Estimates from a network trained on simulations for possibly hypothetical materials.

Calculations on rhombohedral NaFr3RuS6 in R-3c, no. 167 with ML-r²SCAN yield a spacing between the uppermost valence band and the next one of like spin of 0.001 eV. With ML-r2SCAN+U, we obtain for MgCoMn3O8 in R-3m a spacing between the uppermost valence band and the next one of like spin of 0.153 eV. Calculations on Y3RuPb6Se2O18 in P2/c with ML-r²SCAN yield a spacing between the uppermost valence band and the next one of like spin of 0.030 eV. With ML-r2SCAN+U+rVV10, we obtain for triclinic Li2PbMoCl8 in P-1, no. 2 a spacing between the uppermost valence band and the next one of like spin of 0.165 eV. Calculations on orthorhombic CaNiSn4O9 in Pnma, no. 62 with ML-r2SCAN+U yield a spacing between the uppermost valence band and the next one of like spin of 0.000 eV. Calculations on ScCoO3 perovskite with ML-r2SCAN+U yield a spacing between the uppermost valence band and the next one of like spin of 0.000 eV. With ML-r2SCAN+U, we obtain for Ba3SrCa4Cr4F28 in Pnma a spacing between the uppermost valence band and the next one of like spin of 0.000 eV. With ML-r2SCAN+rVV10, we obtain for orthorhombic CsLiUS3 in Cmcm, no. 63 a spacing between the uppermost valence band and the next one of like spin of 0.004 eV. With ML-r2SCAN+U, we obtain for rhombohedral Mn2Fe3P6TeO24 in R3, no. 146 a spacing between the uppermost valence band and the next one of like spin of 0.290 eV. With ML-r2SCAN+U, we obtain for monoclinic Mg6MnV2O9 in P21/c, no. 14 a spacing between the uppermost valence band and the next one of like spin of 0.002 eV. Calculations on monoclinic Tb2Cu(SO4)2(MoO3)2 in C2/m, no. 12 with ML-r²SCAN yield a spacing between the uppermost valence band and the next one of like spin of 0.278 eV. With ML-r2SCAN+U, we obtain for tetragonal MgNiO2 in P4/mmm, no. 123 a spacing between the uppermost valence band and the next one of like spin of 0.017 eV. Calculations on orthorhombic BaCu(PO4)Cl in P212121, no. 19 with ML-r²SCAN yield a spacing between the uppermost valence band and the next one of like spin of 0.001 eV. Calculations on triclinic C9H8NiO8 in P-1, no. 2 with ML-r2SCAN+rVV10 yield a spacing between the uppermost valence band and the next one of like spin of 0.155 eV. With ML-r2SCAN+rVV10, we obtain for TlCrP2Se4S3 in C2 a spacing between the uppermost valence band and the next one of like spin of 0.054 eV. Calculations on rhombohedral Ni2Ga3P6TeO24 in R3, no. 146 with ML-r2SCAN+U yield a spacing between the uppermost valence band and the next one of like spin of 0.974 eV.